Estimates for ideal, clean interfaces

Q: What does ML-predicted r²SCAN+rVV10 give for Tm(10-10) (P6<sub>3</sub>/mmc)/LuNbO<sub>4</sub>(010) (C2/c) (remark: this method failed a lab check: work of separation)?
A: The work per unit area to separate the interface into two free surfaces is 1.8 J/m^2.